non-crystalline cobalt-silicon-boron-hydrogen (31 at.% Co, 14 at.% Si, 37 at.% B and 18 at.% H, density 2.500 g/cm³) by ML-r2SCAN+rVV10 (remark: a learned potential made the glass) => formation energy per atom 0.12 eV atom⁻¹
non-crystalline Ge$_{27.4}$Sc$_{10.6}$O$_{44.6}$N$_{17.4}$ by ML-r2SCAN+rVV10 (remark: a learned potential made the glass) => formation energy per atom -1.81 eV atom⁻¹
non-crystalline Si$_{22.7}$Al$_{8.7}$B$_{2.1}$P$_{1.4}$O$_{65.1}$ by ML-r2SCAN+rVV10 (remark: a learned potential made the glass) => formation energy per atom -2.95 eV atom⁻¹
non-crystalline arsenic-tellurium-selenium (18 at.% As, 57 at.% Te and 25 at.% Se) by ML-r2SCAN+rVV10 (remark: a learned potential made the glass) => formation energy per atom 0.09 eV atom⁻¹
non-crystalline tin-antimony-selenium (7 at.% Sn, 16 at.% Sb and 77 at.% Se) by ML-r2SCAN+rVV10 (remark: a learned potential made the glass) => formation energy per atom -0.09 eV atom⁻¹
non-crystalline Al$_{26.8}$Si$_{10.6}$Hf$_{5.1}$O$_{28.7}$N$_{28.7}$ by ML-r2SCAN+rVV10 (remark: a learned potential made the glass) => formation energy per atom -2.21 eV atom⁻¹
amorphous B79P14Sn7 oxide by ML-r2SCAN+rVV10 (remark: a learned potential made the glass) => formation energy per atom -2.42 eV atom⁻¹
non-crystalline Al$_{14.7}$Hf$_{11.1}$Ti$_{10}$O$_{64.2}$ by ML-r2SCAN+rVV10 (remark: a learned potential made the glass) => formation energy per atom -3.41 eV atom⁻¹
amorphous Co76Si24 by ML-DFT (r2SCAN) (remark: a learned potential made the glass) => formation energy per atom -0.10 eV atom⁻¹
non-crystalline germanium-tellurium-selenium (23 at.% Ge, 50 at.% Te and 27 at.% Se) by ML-r2SCAN+rVV10 (remark: a learned potential made the glass) => formation energy per atom -0.02 eV atom⁻¹
amorphous Ta59Ba22Ca19 oxide by ML-r2SCAN+rVV10 (remark: a learned potential made the glass) => formation energy per atom -3.21 eV atom⁻¹
non-crystalline hafnium-nitrogen-hydrogen (21 at.% Hf, 15 at.% N and 64 at.% H, density 2.175 g/cm³) by ML-r2SCAN+rVV10 (remark: a learned potential made the glass) => formation energy per atom -0.75 eV atom⁻¹
amorphous P10As10Se80 by ML-r2SCAN+rVV10 (remark: a learned potential made the glass) => formation energy per atom 0.05 eV atom⁻¹
amorphous zirconium-molybdenum-nickel (75 at.% Zr, 18 at.% Mo and 7 at.% Ni) by ML-DFT (r2SCAN) (remark: a learned potential made the glass) => formation energy per atom 0.08 eV atom⁻¹
non-crystalline Si$_{35.8}$B$_{6.3}$O$_{11.6}$N$_{46.3}$ by ML-r2SCAN+rVV10 (remark: a learned potential made the glass) => formation energy per atom -1.34 eV atom⁻¹
non-crystalline Hf$_{33.5}$B$_{3.3}$O$_{45.5}$N$_{17.7}$ by ML-r2SCAN+rVV10 (remark: a learned potential made the glass) => formation energy per atom -3.05 eV atom⁻¹
non-crystalline Si$_{16.6}$Te$_{15.6}$Mg$_{1.7}$O$_{66.1}$ by ML-r2SCAN+rVV10 (remark: a learned potential made the glass) => formation energy per atom -2.07 eV atom⁻¹
non-crystalline Zn$_{11.8}$Ga$_9$W$_{8.6}$Ge$_{6.5}$O$_{64.1}$ by ML-r2SCAN+rVV10 (remark: a learned potential made the glass) => formation energy per atom -1.92 eV atom⁻¹
non-crystalline germanium-antimony-selenium-sulfur (51 at.% Ge, 9 at.% Sb, 28 at.% Se and 12 at.% S) by ML-r2SCAN+rVV10 (remark: a learned potential made the glass) => formation energy per atom -0.06 eV atom⁻¹
non-crystalline germanium-antimony-sulfur (9 at.% Ge, 14 at.% Sb and 77 at.% S) by ML-r2SCAN+rVV10 (remark: a learned potential made the glass) => formation energy per atom -0.09 eV atom⁻¹
non-crystalline germanium-arsenic-selenium (8 at.% Ge, 16 at.% As and 76 at.% Se) by ML-r2SCAN+rVV10 (remark: a learned potential made the glass) => formation energy per atom -0.03 eV atom⁻¹
amorphous zirconium-boron-carbon (69 at.% Zr, 7 at.% B and 24 at.% C) by ML-DFT (r2SCAN) (remark: a learned potential made the glass) => formation energy per atom -0.33 eV atom⁻¹
non-crystalline germanium-antimony-tellurium-selenium (39 at.% Ge, 41 at.% Sb, 8 at.% Te and 12 at.% Se) by ML-r2SCAN+rVV10 (remark: a learned potential made the glass) => formation energy per atom 0.09 eV atom⁻¹
amorphous Al54Sr46 oxide by ML-r2SCAN+rVV10 (remark: a learned potential made the glass) => formation energy per atom -3.25 eV atom⁻¹
non-crystalline aluminum-boron-hydrogen (61 at.% Al, 9 at.% B and 30 at.% H, density 2.284 g/cm³) by ML-r2SCAN+rVV10 (remark: a learned potential made the glass) => formation energy per atom 0.10 eV atom⁻¹
non-crystalline Zn$_{33.1}$In$_7$Ga$_{6.5}$O$_{53.4}$ by ML-r2SCAN+rVV10 (remark: a learned potential made the glass) => formation energy per atom -1.65 eV atom⁻¹
amorphous Al54Ta27Hf19 oxynitride with 28% N by ML-r2SCAN+rVV10 (remark: a learned potential made the glass) => formation energy per atom -2.70 eV atom⁻¹
non-crystalline Sn$_{21}$Zr$_{7.3}$Si$_5$O$_{66.7}$ by ML-r2SCAN+rVV10 (remark: a learned potential made the glass) => formation energy per atom -2.31 eV atom⁻¹
amorphous Ti64Co36 by ML-DFT (r2SCAN) (remark: a learned potential made the glass) => formation energy per atom -0.11 eV atom⁻¹
non-crystalline Si$_{19.3}$Al$_{16.8}$Ca$_{5.9}$O$_{34.8}$N$_{23.2}$ by ML-r2SCAN+rVV10 (remark: a learned potential made the glass) => formation energy per atom -2.33 eV atom⁻¹
amorphous iron-niobium-boron (61 at.% Fe, 14 at.% Nb and 25 at.% B) by ML-DFT (r2SCAN) (remark: a learned potential made the glass) => formation energy per atom -0.02 eV atom⁻¹
amorphous Hf70Al19Fe11 oxide by ML-r2SCAN+rVV10 (remark: a learned potential made the glass) => formation energy per atom -3.50 eV atom⁻¹